Surrogate-model predictions

With ML-r²SCAN+rVV10, we obtain for potassium (110) deposited on platinum(II) sulfide (112) (remark: this method failed a lab check: work of separation) a work of separation of 1.46 J/m².
Calculations on Ti3Ge (101) deposited on disilicon dinitride oxide (100) with ML-r²SCAN+rVV10 (remark: this method failed a lab check: work of separation) yield a work of separation of 3.8 J/m².